compound, space group, method, estimated E_gap [eV]
Bi6CrLu3O16, I-42m, ML-HSE06, 1.72
Cl6GaIn4, Pbam, ML-HSE06, 0.83
Y6C3OS2, C2/m, ML-HSE06, 0.26
CuO4Rb2V, Pnma, ML-GW (G₀W₀@r2SCAN), 4.00